Surrogate-model predictions

Crystal; Space group; System; Functional; Remark; Result
cubic Sc2O3; Ia-3; Al on Sc's site next to Ti on Sc's site; estimated DFT-HSE06; -; pairing energy for Al_Sc^{×} + Ti_Sc^{×} → (Al_Sc-Ti_Sc)^{×} (energy cost of separating the pair) 0.07 eV
m-HfO2; -; niobium–fluorine complex (Nb_Hf–F_i); ML-DFT-HSE06; -; pairing energy for neutral defects (energy cost of separating the pair) 2.83 eV
3C-SiC; -; vacancy-assisted diffusion of substitutional molybdenum on silicon sites, q=+1; estimated DFT-HSE06; -; migration barrier 5.84 eV
zircon-type ZrSiO4; -; boron–carbon complex (B_Zr–C_i); ML-predicted DFT-HSE06; -; pairing energy for B_Zr′ + C_i^{•} → (B_Zr-C_i)^{×} (energy cost of separating the pair) 3.16 eV
zincblende GaAs; -; vacancy-assisted diffusion of substitutional carbon on gallium sites, q=-2; ML-DFT-r2SCAN; -; migration barrier 2.74 eV
zincblende InP; -; sodium–phosphorus complex (Na_In–P_In); ML-DFT-HSE06; shallow levels aren't counted; transition level ε(+/0) measured from the VBM 0.05 eV
wurtzite GaN; -; interstitial selenium diffusion, q=-2; ML-predicted DFT-HSE06; -; migration barrier 1.55 eV
rhombohedral LaAlO3; R-3c; zinc–zirconium complex (Zn_La–Zr_Al); ML-estimated DFT-HSE06; -; pairing energy for neutral defects (energy cost of separating the pair) 5.27 eV
HfSiO4; I41/amd; Be on Hf's site next to Ga on O's site; ML-predicted DFT-HSE06; -; pairing energy for Be_Hf′′ + Ga_O′′′ → (Be_Hf-Ga_O)′′′′′ (energy cost of separating the pair) -0.91 eV
zincblende GaP; F-43m; tellurium–yttrium complex (Te_P–Y_Ga); surrogate DFT-HSE06; -; pairing energy for neutral defects (energy cost of separating the pair) -0.01 eV
α-quartz GeO2; P3121; N on O's site next to interstitial K; ML-predicted DFT-HSE06; shallow levels aren't counted; transition level ε(+/0) measured from the VBM 2.41 eV
rhombohedral LiTaO3; -; vacancy-assisted diffusion of substitutional sulfur on oxygen sites, q=+2; estimated DFT-r2SCAN; -; migration barrier 2.1 eV